Within ML-DFT (r2SCAN), Hf₃Pt₄Rh₃WAu (space group Pm, #6) is found to have an imaginary dielectric function ε2 (interband only) at 0.5 eV of 31. BaAl11Ga (space group C2/m) was studied in ML-DFT (r2SCAN), where its imaginary dielectric function ε2 (interband only) at 0.5 eV equals 203. Within ML-DFT (r2SCAN), Li₆Ca₆TiZn₈ (space group P4̄2₁m, #113) is found to have an imaginary dielectric function ε2 (interband only) at 0.5 eV of 92. Within ML-r²SCAN+rVV10, Zn₄RhTe₃ (space group Cmmm, #65) is found to have an imaginary dielectric function ε2 (interband only) at 0.5 eV of 11.